Approximate values from a learned model.

With ML-r²SCAN, we obtain for Sr6CaSnLa6O18 [P2/c] (for T = 300 K) an isotopically pure lattice thermal conductivity of 2.37 W/(m K).
With ML-r²SCAN, we obtain for the a-Al2O3/Mn3Lu interface, with 4.5 O/nm² at the interface (remark: a learned potential made the glass) a unrelaxed work of separation of 2.96 J/m².
Calculations on a-Ti0.5Nb0.24Al0.22B0.04O1.99 with ML-r2SCAN+rVV10 (remark: a learned potential made the glass) yield a formation energy of -3.12 eV/atom.
With ML-r2SCAN with HSE06's shift, we obtain for amorphous silicon boron oxynitride (B/(Si+B) = 0.39, N/(N+O) = 0.17) (remark: a learned potential made the glass; this method failed a lab check) an estimated Tauc gap of 5.88 eV.
Calculations on diffusion of interstitial Al in ordered In0.5Al0.5P [P-4m2] (ion charge: 3, path: the easiest) with ML-HSE06 on a learned potential's paths yield a migration barrier of 1.63 eV.
Calculations on Lu4O5 [I4/m] with ML-r²SCAN yield a mean linear thermal expansion at 300 K of 7.8 ppm/K.
Calculations on ordered Hf0.5Ti0.5B2 [P6/mmm] with ML-r²SCAN yield an estimated band gap of 0.00 eV.
With ML-r²SCAN, we obtain for a (201) slab of CrCoTh [P4/nmm] a work function of 3.27 eV.
With ML-r2SCAN+rVV10, we obtain for amorphous B32In31Si23Mg14 oxide (remark: a learned potential made the glass) a density of 3.97 g/cm³.
Calculations on RuAc2O5 [I4/m] with ML-GW (G₀W₀@r2SCAN) yield an estimated band gap of 1.58 eV.
With ML-r2SCAN+rVV10, we obtain for amorphous Ga47Hf44B9 oxide (remark: a learned potential made the glass) a Young's modulus of 123 GPa.
With ML-HSE06+SOC, we obtain for Hg0.3125Cd0.6875S0.875Se0.125/Mg0.375Zn0.625Te (substrate: InP(001)) (remark: this method failed a lab check) an electron barrier from the first layer into the second of 1.66 eV.
With ML-HSE06+SOC, we obtain for InAs/In0.5Al0.125Ga0.375As (substrate: GaAs(110)) (remark: this method failed a lab check) a hole barrier from the first layer into the second of 0.27 eV.
With ML-r2SCAN+rVV10 with HSE06 band edges, we obtain for N on the Se site in AsSe [Pbcn] (under the most favorable growth conditions for the defect) (remark: further charges may be stable) a formation energy with Fermi level in mid gap of 2.39 eV.
With ML-r²SCAN, we obtain for CoGd3LaO7 [P63mc] an energy of formation of -3.27 eV per atom.
Calculations on the Cd2SeTe(001)/Ta2C interface with ML-r2SCAN with HSE06 band edges (remark: this method failed a lab check) yield an electron barrier of -0.08 eV.
Calculations on InRu [Pm-3m] with ML-r²SCAN yield a shear modulus of 83 GPa.
Calculations on Si0.34375Ge0.65625/Zn0.8125Mg0.1875S0.6875Te0.3125 on GaAs(110) with ML-HSE06+SOC (remark: this method failed a lab check) yield a hole barrier from the first layer into the second of 1.16 eV.
With ML-GGA-PBEsol, we obtain for Pr2Nd2PdRuC8 [Pmm2] an energy of formation of -0.29 eV per atom.
With ML-revTPSS, we obtain for Y5Mg5Ge6 [Pm] an energy of formation of -0.70 eV per atom.
Calculations on Ga4As4H4IBr3 [Pm] with ML-r2SCAN+rVV10 yield an estimated band gap of 1.17 eV.
With ML-r2SCAN+rVV10, we obtain for a-Ag0.19In0.06Se0.75 (remark: a learned potential made the glass) a density of 5.55 g/cm³.
With ML-r²SCAN, we obtain for Mg3Ge5W4Au12 [Pm] an energy of formation of -0.07 eV per atom.
With ML-r2SCAN+U, we obtain for a (001) slab of NiZnF4 [P21/c] a surface energy of 0.72 J/m².